Estimates, from a fitted model

# ML-estimated fusion temperature [K]; ML-estimated hardness [GPa]; ML-estimated highest zone-centre phonon frequency [THz]; ML-estimated coefficient of thermal conductivity [W/(m K)]
LaNi, 1138, 1.57, 4.6, 19
YZrFe6Ge7, 1498, 8.6, 10, 2.5
B7Ce3Ru, 2253, 16.6, 27, 6.7
orthorhombic Al2Mg3O6 [No. 58], 2090, 11.0, 23, 9
BaBr3Rb, 992, 0.249, 4.3, 0.74
Zr2Mn2O7, 2044, 12.5, 22, 3.1
sodium lutetium tetrafluoride, 1223, 1.94, 13, 4.0
CdNi10P6Sb2Si4, 1240, 7.9, 14, 16
Gd7Pt3 [P63mc], 1531, 2.56, 4.6, 1.9
K8CeCdGe3Se12, 1061, 1.51, 9.2, 0.65
NRb, 657, 1.02, 42, 1.7
Cr2Y, 1570, 4.32, 8.3, 5.6
Se4SrY2, 1776, 2.49, 6.5, 1.8
KBeSb, 1218, 2.87, 17, 9
Ni0.9Ag0.1, 1556, 2.13, 8.6, 110
GaLaS5W, 1501, 3.59, 13, 1.6
Ga9Gd26Ru8, 1216, 3.47, 5.9, 2.0
KNaO, 1044, 1.45, 9.4, 2.7
Na1.19Rb0.81, 362, 0.158, 4.3, 38
Al2Sc3V, 1552, 2.99, 9.1, 15
Cs2I6Se, 714, 0.66, 5.6, 0.42
monoclinic AlBaN3Si [No. 4], 2022, 15.5, 29, 5.7
Br4CoTl2, 623, 0.56, 6.1, 0.48
CeC, 2133, 6.7, 20, 11
S5Sc2Zn2, 1581, 3.45, 13, 2.6
Ce2S6V5, 1873, 4.58, 12, 2.8
TiTc2, 2238, 9.3, 9.5, 23
tetragonal BiSe6Tl9 [No. 140], 808, 0.88, 4.9, 0.36
CLiNS, 554, 1.38, 64, 3.9
Ga2Nd3, 1297, 2.66, 5.1, 2.3
iron(I) chloride, 855, 1.47, 8.8, 3.2
Cs3I6Pr, 950, 0.498, 3.9, 0.41